Estimates, from a fitted model

For each compound: ML-estimated band gap [eV]; ML-estimated energy of formation [eV/atom]
Er3Ga9Sn2S20, 2.56 -1.16
SrAg2GeSe4, 1.38 -0.77
Na0.5GePb1.75S3.99O0.01, 2.07 -0.59
Ca7Br2F12, 8.41 -3.97
InBiS3 (Cmc2_1), 1.44 -0.52
Al3B3As, 1.72 -0.27
SrCeNaS3, 2.52 -2.21
VAgAs0.15P1.85Se6, 0.85 -0.36
K2Cd3(SnS4)2 (Aea2), 2.49 -0.85
Lu1.95P0.05MoO6, 3.28 -3.09
Na2Bi2Al2O3F8, 4.66 -2.87
NaY0.06Pr0.94Cr2S6, 0.96 -1.34
Rb2NiS2, 1.91 -1.01
CsMg4In5Se12, 2.20 -1.02
Cd0.7Hg0.3Te (F-43m), 0.72 -0.40
Cu2CdSn0.4Ge0.6Se2S2, 1.45 -0.46
Al3CuSe0.06S4.94, 3.05 -1.20
Cs3H2Se2NO7, 4.38 -1.27
RbSeClO3F4, 4.09 -1.25
RbPrGeS4, 3.21 -1.49
Mg0.4Mn0.6GeN2, 2.72 -0.56
Zn0.99Y0.01O, 3.28 -1.83
TlCeAs1.88Sb0.12S6 (P2_1/c), 1.81 -0.78
LaMg2H7Pd0.75Ca0.25, 1.85 -0.48